| compound | method | remark | static relative permittivity εr |
|---|---|---|---|
| amorphous Si₃₀.₆P₂.₃O₆₇.₁ | ML-r²SCAN | a learned potential made the glass | 3.83 |
| amorphous La₁₇.₅Ta₁₀Al₆.₄Hf₁.₈O₆₄.₃ | ML-r²SCAN | a learned potential made the glass | 20.2 |
| amorphous aluminum-tellurium-selenium (7 at.% Al, 66 at.% Te and 27 at.% Se) | ML-r²SCAN | a learned potential made the glass | 28.2 |
| amorphous B38Si34Al17Ti11 oxide | ML-r²SCAN | a learned potential made the glass | 4.91 |
| amorphous Zr₃₆.₇O₄₃N₂₀.₃ | ML-r²SCAN | a learned potential made the glass | 28.2 |
| amorphous Si₂₉.₆Zr₇.₉O₃₇.₅N₂₅ | ML-r²SCAN | a learned potential made the glass | 8.6 |
| amorphous tantalum-nitrogen (49 at.% Ta and 51 at.% N, ρ = 2.884 g/cm³) | ML-r²SCAN | a learned potential made the glass | 14.2 |
| amorphous Sn35Ir29Zr23N13 oxide | ML-r²SCAN | a learned potential made the glass | 15.9 |
| amorphous La₁₄.₇Lu₁₁.₆Hf₆.₂Al₆.₂O₆₁.₂ | ML-r²SCAN | a learned potential made the glass | 18.8 |
| amorphous Si₂₃.₉Y₅.₉B₃.₈W₁O₆₅.₄ | ML-r²SCAN | a learned potential made the glass | 5.77 |
| amorphous Hf₂₀.₅Zr₉.₉Sr₂.₄Si₁.₄O₆₅.₉ | ML-r²SCAN | a learned potential made the glass | 19.1 |
| amorphous Ta₂₀.₉Sr₆.₂Nb₄.₁O₆₈.₈ | ML-r²SCAN | a learned potential made the glass | 17.7 |
| amorphous Ta87Sn8Y5 oxide | ML-r²SCAN | a learned potential made the glass | 18.5 |
| amorphous As12Ga6S82 | ML-r²SCAN | a learned potential made the glass | 6.52 |
| amorphous Pb₂₈.₄Zr₆.₄Nb₅.₁Bi₂.₅O₅₇.₆ | ML-r²SCAN | a learned potential made the glass | 22.0 |
| amorphous Si53Hf38Ti9 oxide | ML-r²SCAN | a learned potential made the glass | 8.6 |